Estimated by a model fitted to DFT

Crystal	Theory	Remark	W_sep [J/m²]
Ca₃Ti₂O₇(100)/Ga₂AsP(100) [zincblende (110)] stack	ML-r2SCAN+rVV10	-	0.9
WSi₂(101)/HfS₂(0001) stack	ML-r2SCAN+rVV10	this method failed a lab check: work of separation	0.4
Rb₂PtS₂(013)/Pb₂OClF(010) stack	ML-r2SCAN+rVV10	-	0.6
ScGe₂(021)/cubic ZnS(110) stack	ML-r2SCAN+rVV10	this method failed a lab check: work of separation	0.9
ilmenite-type CaSnO₃(01-12)/HfS₂(0001) stack	ML-r2SCAN+rVV10	-	0.4
RuB₂(001)/hexagonal Co(10-10) stack	ML-r2SCAN+rVV10	-	3.1
F-43m ZnSe(110) on P63/mmc AgAlO2(10-10)	ML-r2SCAN+rVV10	-	0.6
Co₂MnGa(100)/Ta₃B₂(100) stack	ML-r2SCAN+rVV10	-	5.4